Estimates, from a fitted model

Each compound, then its ML-estimated formation enthalpy [eV atom⁻¹]
Ba$_{3}$As$_{4}$O$_{13}$: -2.21
Zr0.95Hf0.05B2: -1.07
Ag$_{3}$Se$_{2}$: -0.11
Cs$_{3}$ZnI$_{5}$: -1.50
TiFe3F10: -2.85
GaNO$_{4}$: -0.95
Sr$_{6}$Li$_{6}$B$_{2}$Sb$_{3}$N$_{13}$: -0.74
BaYbBr5: -2.29
La$_{3}$As$_{11}$ [Immm, no. 71]: -0.77
SrZn(CO$_{3}$)$_{2}$: -2.11
NaGa$_{3}$O$_{5}$: -2.22
TlZn$_{3}$Cl$_{7}$: -1.38
Te$_{3}$P$_{2}$SeO$_{2}$F$_{12}$: -2.10
Y0.12Al0.88N: -1.63
Ge$_{0.89}$Hf$_{0.11}$O$_{2}$: -2.15
Mg$_{0.45}$Fe$_{0.55}$O: -2.22
trifluoroarsine: -2.19
Ir$_{2}$F$_{5}$: -1.24
iron triiodide: -0.30
KClO [P4/nmm]: -1.22
K2TiO3 [C2/c]: -2.68
B17H11O2: -0.33
LaPb: -0.74
K$_{4}$Cd$_{4}$MoPb$_{2}$O$_{11}$: -1.58